Values estimated by a neural network (not calculations)

[ML-r2SCAN meta-GGA] Au4GeS8 (space group F-43m): R (below Eg) = 0.286
[ML-r2SCAN meta-GGA] Ra2Sn3O8 (space group P63mc): R (below Eg) = 0.095
[ML-r2SCAN meta-GGA] wurtz-stannite Li2CdSnS4: R (below Eg) = 0.133
[ML-HSE06 hybrid DFT] ZnCd2F6 (space group Pm-3m): R (below Eg) = 0.0450
[ML-r2SCAN meta-GGA] ScP5 (space group P21/m, No. 11): R (below Eg) = 0.330
[ML-HSE06 hybrid DFT] MgAlSiH (space group P3m1, No. 156): R (below Eg) = 0.312
[ML-HSE06 hybrid DFT] SrAg2SnSe3Te (space group P1): R (below Eg) = 0.218
[ML-r2SCAN meta-GGA] Ga2SiO5 (space group C2/c, No. 15): R (below Eg) = 0.090